Surrogate-model predictions

Task: estimate the estimated r2SCAN+rVV10 result for a NdGa2(0001)/BaSnF6(10-10) stack (remark: this method failed a lab check: work of separation).
Answer: work of separation 2.1 J/m²

Q: What does estimated r2SCAN+rVV10 give for Pb (111)/CdF$_2$ (111) (remark: this method failed a lab check: a work of adhesion's change between two substrates)?
A: The work of separation is 0.6 J/m².

Q: What does estimated r2SCAN+rVV10 give for orthorhombic ZrSi (001) on a cubic V$_3$Sn (100) substrate?
A: The work of separation is 3.8 J/m².

Q: What does estimated r2SCAN+rVV10 give for cubic YIr$_2$ (111) on a tetragonal CoPt (101) substrate?
A: The work of separation is 3.7 J/m².